Hf4GaSn2N2 in P-6m2 by ML-r²SCAN → G 67 GPa
Ca3Ir on an a-HfO2 substrate, interfacial oxygen 2 nm⁻² by ML-r²SCAN (remark: a learned potential made the glass; this method failed a lab check) → effective metal work function 3.3 eV